To the reader: each result here is what a machine-learned model estimates the named functional would give, not a calculation or measurement. Some random noise has been added.

For the segregation energy per atom (most stable interface position minus a position inside the semiconductor) of Ni2Si on SiGe(001) with Be substituting for Si at the interface (remark: an idealized interface), ML-predicted DFT-r2SCAN yields -0.7 eV.
We consider N at a site normally held by Si located at the Si(111)/Hf5Ge3 boundary (remark: an idealized interface), for which the ML-predicted DFT-r2SCAN interfacial segregation energy is -3.8 eV.
Estimated segregation energy (negative when the best interface site is more stable than a site inside the semiconductor) for IrSn on Ge(001) with an interstitial Ru atom at the interface (remark: an idealized interface) (ML-predicted DFT-r2SCAN): -2.1 eV.
With the ML-predicted DFT-r2SCAN functional, the best-site segregation energy for the Te-on-Si substitution sitting between the Cr3Si film and the Si(110) surface (remark: an idealized interface) works out to about -2.0 eV.
The ML-predicted DFT-r2SCAN data give the dopant segregation energy for Te substituting for Si placed at the TaGe2-on-Si(001) interface (remark: an idealized interface) as -1.7 eV.
We report the ML-predicted DFT-r2SCAN segregation energy (minimum dopant energy over interface sites minus its energy within the semiconductor) for an interface between NiSi and Ge(110) containing S at a site normally held by Ge (remark: an idealized interface) as -2.5 eV.
The table lists the ML-predicted DFT-r2SCAN interfacial segregation energy (energy at the preferred interface site, taking the semiconductor interior as zero) for an interstitial H atom at the Si(001) face beneath a layer of Re (remark: an idealized interface) as about -1.6 eV.
Within the ML-predicted DFT-r2SCAN approximation, the segregation energy per atom (most stable interface position minus a position inside the semiconductor) for Bi on a host lattice site placed at the CoSi2-on-Si(110) interface (remark: an idealized interface) takes the value -0.73 eV.
For the interfacial segregation energy (energy at the preferred interface site, taking the semiconductor interior as zero) for substitutional N on the Si site sitting between the HfGe (FeB type) film and the Si(110) surface (remark: an idealized interface), the ML-predicted DFT-r2SCAN value is about -3.6 eV.
What does ML-predicted DFT-r2SCAN give for the best-site segregation energy (interface minus semiconductor interior) of a single B atom replacing Si at the plane of contact between CaGe2 and Si(111) (remark: an idealized interface)? 0.5 eV.
This section concerns Li at an interstitial site at the junction of amorphous Sc0.6La0.4O1.5 and Si(001) (remark: an idealized interface; a learned potential made the glass), whose energy of segregation (dopant at the optimal interface site minus dopant in the semiconductor) in ML-predicted DFT-r2SCAN is -2.1 eV.
Result for substitutional Zn on the Si site at the interface of amorphous SrO on SiGe(001) (remark: an idealized interface; a learned potential made the glass), ML-predicted DFT-r2SCAN level, bulk-to-interface segregation energy: -0.3 eV.
